Calculated results with some random noise added

We ran approximate hybrid DFT (HSE06) on the calcium-silicon pair (Ca_Zr–Si_Zr) in monoclinic ZrO2 (space group P2_1/c) (remark: some electrons of Ca_Zr–Si_Zr(-3) may be the host's own) and found that its (−2/−3) triple acceptor level above the valence band is 4.86 eV. When a germanium-site vacancy (V_Ge) in rutile GeO2 is calculated with approximate hybrid DFT (HSE06) (remark: v_Ge(-4) may not be converged; v_Ge can rearrange into a lower defect), the (−3/−4) transition level above the valence band is 1.74 eV. We ran approximate hybrid DFT (HSE06) on the titanium-oxygen pair (Ti_Hf–O_i) in HfO2 (space group Pca2_1) (remark: Ti_Hf–O_i(-6) may not be converged) and found that its (−4/−6) transition level above the valence band is 5.71 eV. When the aluminum-titanium pair (Al_Si–Ti_Si) in β-Si3N4 is calculated with approximate hybrid DFT (HSE06), the (−1/−2) double acceptor level above the valence band is 4.25 eV. When the magnesium-tungsten pair (Mg_Hf–W_Hf) in ZrHfO4 (space group Pc) (atomically ordered alloy) is calculated with approximate hybrid DFT (HSE06), the acceptor ionization energy (0/−1) is 3.09 eV. When the hafnium-potassium pair (Hf_Si–K_i) in α-quartz SiO2 (space group P3_221) is calculated with approximate hybrid DFT (HSE06) (remark: the host may rearrange around Hf_Si–K_i(-1)), the (+1/−1) transition level above the valence band is 5.99 eV. We ran approximate hybrid DFT (HSE06) on the arsenic-selenium pair (As_Ga–Se_As) in cubic GaAs (remark: at or just beyond a band edge in HSE06) and found that its (+1/−1) transition level above the valence band is 1.09 eV.